# Surrogate-model predictions for possibly hypothetical materials

Q: What does ML-HSE give for ZnLi3P in Pnma, no. 62?
A: The predicted band gap is 0.24 eV.

Task: estimate the ML-HSE result for TiNpBa2O6 in Fm-3m, no. 225.
Answer: predicted band gap 2.82 eV

Task: estimate the ML-HSE result for Sc2Lu3K3Br3O7 in P3m1, no. 156.
Answer: predicted band gap 0.00 eV

Q: What does ML-HSE give for Ti7CePb8O24 in Pm-3m, no. 221?
A: The predicted band gap is 2.05 eV.

Q: What does ML-DD-RSH-CAM with spin-orbit coupling give for BaCaSi in Pnma?
A: The predicted band gap is 0.59 eV.

Task: estimate the ML-HSE result for KNaTiO3 in Cmcm.
Answer: predicted band gap 5.20 eV

Q: What does ML-HSE give for CoKRbCl4 in P21/m, no. 11?
A: The predicted band gap is 4.76 eV.

Task: estimate the ML-HSE result for InCsO2 in Pna21, no. 33.
Answer: predicted band gap 3.42 eV

Task: estimate the ML-HSE result for Cu2CrO4 in I41/amd.
Answer: predicted band gap 1.80 eV

Task: estimate the ML-HSE result for Au2SiS3 in P21, no. 4.
Answer: predicted band gap 2.44 eV

Q: What does ML-HSEsol give for Zr2Tl2O7 in Fd-3m, no. 227?
A: The predicted band gap is 1.81 eV.

Q: What does ML-GW (G₀W₀@r²SCAN) give for Na21CaZr12O35(NO2) in Pm?
A: The predicted band gap is 5.27 eV.

Q: What does ML-HSE give for MgBr2·4H2O in Pbcn, no. 60?
A: The predicted band gap is 5.85 eV.

Q: What does ML-HSE give for MgSb2(PO4)2(OH)2 in P-1?
A: The predicted band gap is 4.96 eV.

Task: estimate the ML-HSE result for Be4ScK3Si2S11 in P21, no. 4.
Answer: predicted band gap 3.72 eV

Task: estimate the ML-HSE result for Ga2LiNaTe4 in P63/mmc, no. 194.
Answer: predicted band gap 0.58 eV